Calculated results with some random noise added

- monoclinic hafnium oxide (P21/c, no. 14), Ti replacing Hf paired with Mg replacing Hf: approximate HSE06 binding energy Eb ((Mg_Hf–Ti_Hf)[3-] formed from Mg_Hf[2-] + Ti_Hf[-], > 0 is attractive) 0.12 eV
- θ-alumina (C2/m, no. 12), vacant O site paired with Hf replacing Al: approximate HSE06 (remark: Hf_Al–v_O(+3) has rearranged away from the named sites) binding energy Eb (Fermi level at the valence band maximum, > 0 is attractive) -0.46 eV
- 4H-silicon carbide, Si antisite on the C site paired with O replacing C: approximate HSE06 E(2+/0) - E_VBM 1.88 eV
- wurtzite GaN (P63mc), Al on Ga's site next to interstitial Li: approximate HSE06 binding energy Eb (Fermi level at the conduction band minimum, > 0 is attractive) 0.24 eV
- monoclinic ordered Hf0.5Zr0.5O2 (Pc, no. 7), Sr replacing Hf paired with Sr replacing Hf, an ordered alloy: approximate HSE06 (remark: the host may rearrange around Sr_Hf–Sr_Hf(0)) E(0/2-) - E_VBM 1.14 eV